Estimated by a model fitted to DFT

1. diamond, Be on C's site next to Be on C's site: ML-estimated HSE06 energy gain upon Be_C(0) + Be_C(0) → Be_C–Be_C(0) 4.23 eV
2. 4H-SiC, Cu_C substitutional defect as a nearest neighbour of one Sc atom in place of a host Si atom: ML-predicted HSE06 binding energy in the neutral charge state 1.54 eV
3. m-HfO2, As_O-F_O complex: surrogate HSE06 (remark: shallow levels aren't counted) transition level above valence band (+8/+6) 0.65 eV
4. 2H-MoS2 (space group P63/mmc), B on the Mo sublattice adjacent to Re occupying one Mo site: estimated HSE06 binding energy of the neutral pair 1.26 eV
5. sapphire (Al$_2$O$_3$), vanadium interstitial next to a substitutional antimony impurity at the aluminum site: ML-estimated hybrid DFT (HSE06) pair binding energy (neutral defects, positive if bound) 1.54 eV
6. monoclinic ZrO2, interstitial F next to interstitial Fe: estimated HSE06 (remark: shallow levels aren't counted) transition level for +2/+1 relative to the VBM 1.86 eV
7. α-quartz SiO2, yttrium atom occupying a silicon site next to interstitial oxygen: ML-HSE06 association energy for Y_Si(0) + O_i(+1) → Y_Si–O_i(+1) 2.17 eV
8. wurtzite ZnO (space group P63mc), N at an interstitial site with Mo on the Zn sublattice as its nearest neighbour: ML-predicted HSE06 binding energy of the +2 complex 1.42 eV